# A fitted model's guesses for possibly hypothetical materials

ML-r²SCAN predicts that the (001) surface of Cu10Zn2Al3Ge5 in P2_1, monoclinic has a surface energy σ of 0.79 J m-2.
ML-r2SCAN+rVV10 predicts that the (110) surface of TiSiSe4 in I-4, tetragonal has a surface energy σ of 0.39 J m-2.
ML-r²SCAN predicts that the (010) surface of C22H20N2O3 in P1, triclinic has a surface energy σ of 0.05 J m-2.
ML-r²SCAN gives the (110) surface of GaZn3Co2Mg2 in Pn-3m, cubic a surface energy σ of 1.28 J m-2.
ML-r²SCAN gives the (130) surface of Ti2Ir3Si5 in Ibam a surface energy σ of 1.73 J m-2.
ML-r2SCAN+rVV10 gives the (201) surface of YAgS in C2/m, monoclinic a surface energy σ of 0.83 J m-2.
ML-r²SCAN gives the (0001) surface of In3Ir2Li3 in R3m, rhombohedral a surface energy σ of 0.87 J m-2.
ML-r²SCAN gives the (120) surface of Ga8Be7NaO16 in Pmn2_1, orthorhombic a surface energy σ of 1.09 J m-2.
ML-r²SCAN predicts that the (101) surface of Ru2MgSr2 in C2/c, monoclinic has a surface energy σ of 0.73 J m-2.
ML-r²SCAN predicts that the (110) surface of SnTl2O3 in P-1, triclinic has a surface energy σ of 0.20 J m-2.
ML-r²SCAN predicts that the (10-11) surface of ordered AcSb0.5As0.5 in R-3m, rhombohedral has a surface energy σ of 0.99 J m-2.
ML-r²SCAN gives the (10-10) surface of lanthanum fluoride selenide in P6_3/mmc, hexagonal a surface energy σ of 0.61 J m-2.
ML-r2SCAN+D4 predicts that the (101) surface of Al4SbO4I in P2/m, monoclinic has a surface energy σ of 0.61 J m-2.
ML-r²SCAN predicts that the (001) surface of Ho2Ga2N3 in C2/m has a surface energy σ of 1.27 J m-2.
ML-r²SCAN gives the (011) surface of TlCa3 in Pnma, orthorhombic a surface energy σ of 0.58 J m-2.
ML-r²SCAN predicts that the (001) surface of Au2SrGeS4 in I222, orthorhombic has a surface energy σ of 0.21 J m-2.